Task: estimate the ML-r2SCAN+rVV10 result for ZnIn3AsSe4 (P1, triclinic).
Answer: bulk modulus −V(∂P/∂V) 39 GPa

Task: estimate the ML-r2SCAN+rVV10 result for BaLa5Bi6 (C2/m).
Answer: bulk modulus −V(∂P/∂V) 48 GPa

Task: estimate the ML-r²SCAN result for Y2FeIr4Be4 (R-3m, rhombohedral).
Answer: bulk modulus −V(∂P/∂V) 162 GPa

Q: What does ML-r²SCAN give for Al4CO4 (aluminum tetraoxycarbide) (P4/mnc, tetragonal)?
A: The bulk modulus −V(∂P/∂V) is 163 GPa.

Task: estimate the ML-r²SCAN result for MgSbPd2 (P4/mmm, tetragonal).
Answer: bulk modulus −V(∂P/∂V) 110 GPa

Task: estimate the ML-r2SCAN+rVV10 result for CoTeSe4 (C2/m).
Answer: bulk modulus −V(∂P/∂V) 36 GPa

Task: estimate the ML-r²SCAN result for CaMg9Au2 (I41/amd).
Answer: bulk modulus −V(∂P/∂V) 48 GPa

Q: What does ML-r2SCAN+rVV10 give for CuIn3Se5 (Fdd2, orthorhombic)?
A: The bulk modulus −V(∂P/∂V) is 35 GPa.

Task: estimate the ML-r²SCAN result for Ca2SiO3Cl2 (I4/m, tetragonal).
Answer: bulk modulus −V(∂P/∂V) 60 GPa

Task: estimate the ML-r2SCAN+rVV10 result for Rb6Ba2Li2As11 (P1, triclinic).
Answer: bulk modulus −V(∂P/∂V) 20 GPa

Task: estimate the ML-r²SCAN result for YAuPt2 (P21/m, monoclinic).
Answer: bulk modulus −V(∂P/∂V) 155 GPa

Q: What does ML-r²SCAN give for V2MgFeIr2Al2 (P-4m2)?
A: The bulk modulus −V(∂P/∂V) is 177 GPa.

Task: estimate the ML-r²SCAN result for CaSc5Zn6 (Cmmm).
Answer: bulk modulus −V(∂P/∂V) 71 GPa

Q: What does ML-r2SCAN+U give for FeB2O4F (P-4m2, tetragonal)?
A: The bulk modulus −V(∂P/∂V) is 156 GPa.

Task: estimate the ML-r2SCAN+rVV10 result for Ca8As5S (I-4, tetragonal).
Answer: bulk modulus −V(∂P/∂V) 51 GPa

Q: What does ML-r²SCAN give for ScGa2Ag3P2Rh3 (P-6m2)?
A: The bulk modulus −V(∂P/∂V) is 137 GPa.

Q: What does ML-r²SCAN give for BaFe4In2 (R-3m, rhombohedral)?
A: The bulk modulus −V(∂P/∂V) is 57 GPa.

Q: What does ML-r²SCAN give for HfPd4In (C2/m, monoclinic)?
A: The bulk modulus −V(∂P/∂V) is 160 GPa.

Q: What does ML-r²SCAN give for Sr3CoN2F (P4/mmm)?
A: The bulk modulus −V(∂P/∂V) is 73 GPa.

Task: estimate the ML-r²SCAN result for Ni2SnTe (P-6m2, hexagonal).
Answer: bulk modulus −V(∂P/∂V) 117 GPa

Q: What does ML-r²SCAN give for ScZr2SbO (P4/mmm)?
A: The bulk modulus −V(∂P/∂V) is 126 GPa.

Q: What does ML-r2SCAN+rVV10 give for C10H11IO2 (P-1, triclinic)?
A: The bulk modulus −V(∂P/∂V) is 10 GPa.

Task: estimate the ML-r²SCAN result for NiRhIrSn (I-4m2, tetragonal).
Answer: bulk modulus −V(∂P/∂V) 225 GPa

Q: What does ML-r2SCAN+U give for MnCr2SbO8 (Cmmm, orthorhombic)?
A: The bulk modulus −V(∂P/∂V) is 224 GPa.